| crystal | symmetry | system | functional | remark | result |
|---|---|---|---|---|---|
| YGa6 on AlGaAs2(001) | - | - | ML-r2SCAN meta-GGA | - | interface energy 0.1 J/m² |
| CuCo2Se4 | Fd-3m, no. 227 | - | ML-r2SCAN meta-GGA | - | estimated band-gap energy 0.0 eV |
| CoPt on amorphous ZrO2 with 2 O/nm² between them | - | - | ML-r2SCAN meta-GGA | a learned potential made the glass | work of adhesion Wad for rigid separation 2.2 J/m² |
| KAuS | I4/mmm, no. 139 | (101) slab | ML-r2SCAN+rVV10 | - | ionization energy 4.0 eV |
| Zn2Co3ReAsS7 | P-43m, no. 215 | (110) slab, from the bulk band edges | ML-r2SCAN+rVV10 | - | ionization energy 5.4 eV |
| KLaHgSe3 | Cmcm, no. 63 | (010) slab | ML-r2SCAN+rVV10 | - | ionization energy 4.0 eV |
| Ba3P2O2S6 | P-3m1, no. 164 | - | ML-r2SCAN+rVV10 | - | heat of formation -1.9 eV atom⁻¹ |
| CdIn2SiN4 | I-42m, no. 121 | - | ML-r2SCAN meta-GGA | - | r2SCAN electronic dielectric constant 6.4 |
| Cs12Ca2SnGe2S11 | P-1, no. 2 | - | ML-r2SCAN+rVV10 | - | bulk modulus 18 GPa |
| Cs6Zr3Se6SO2 | C2/c, no. 15 | - | ML-r2SCAN+rVV10 | - | valence-band hole effective mass 6 mₑ |
| UIrGe | Pnma | (101) surface | an ML model of the study of adsorption in HSE06 (starting from r2SCAN's structures) | - | HSE06 adsorption energy of CO -1.7 eV |
| amorphous Hf38Ta36Mg15Al11 oxide | - | - | ML-r2SCAN+rVV10 | a learned potential made the glass | elastic modulus 124 GPa |
| Hf12Co2Ir3Pd10 | R-3, no. 148 | - | ML-r2SCAN meta-GGA | - | ωp 2.5 eV |
| BaCrIrO6 | P-31c, no. 163 | - | ML-r2SCAN meta-GGA | - | valence-band hole effective mass 3 mₑ |
| Pd2Te2Se | R-3m, no. 166 | - | ML-HSE06 hybrid DFT | - | estimated band-gap energy 0.0 eV |
| Mn3Pd7 | C2/m | - | ML-r2SCAN meta-GGA | - | shear modulus μ 60 GPa |